Approximate values from a learned model for known or invented materials (not calculations).

crystal  space group  theory  remark  result
a-Zn₀.₄₈Y₀.₃₉Ti₀.₁₃O₁.₃₂₅  -  ML-r2SCAN  a learned potential made the glass  ε_s 17.9
NbN(100)/ML ZrSe₂ junction  -  ML-r²SCAN+rVV10  -  work of separation without relaxation 1.42 J m⁻²
CoZnMg₁₄O₁₆  Pmmm, orthorhombic  ML-r²SCAN+U  -  hole effective mass m_p* 7.3 m₀
amorphous As34Sb8Se24Te34  -  ML-r²SCAN+D3  a learned potential made the glass  estimated gap without tail states 1.20 eV
BiScO₃–CaZrO₃ heterointerface, coherently strained to (001)-oriented GdScO₃  -  an ML model of a dielectric-dependent hybrid+SOC  this method failed a lab check  conduction band offset E_c(second layer) − E_c(first layer) 1.37 eV
Ag(111)/fluorite-type PbF₂(111) stack  -  ML-r²SCAN+rVV10 with HSE06 band edges  -  n-type SBH 2.25 eV
MoLa₃Li₂Na₂As₇ (101̄4) surface  R3̄m, rhombohedral  ML-r²SCAN+rVV10  -  workfunction 3.64 eV
ZnTa₂HO₇  P3, trigonal  ML-r2SCAN  -  ε_s 26.0